Approximate values from a learned model

ML-r2SCAN gives Au3Cu4Cr (Pmma) a DOS at EF with SOC of 0.31 per eV per atom.